At the ML-r2SCAN meta-GGA level, Hf4Ta2Ir2W [R-3m] shows a bulk modulus of 199 GPa.

At the ML-r2SCAN+rVV10 level, Rb2Tl3I5 [C2/m] shows a bulk modulus of 14.6 GPa.

According to ML-r2SCAN meta-GGA, tetragonal Cd2GeSiN4 [I-4] has a bulk modulus of 179 GPa.

At the ML-r2SCAN meta-GGA level, monoclinic Pt2Ca5 [C2/c] shows a bulk modulus of 38.5 GPa.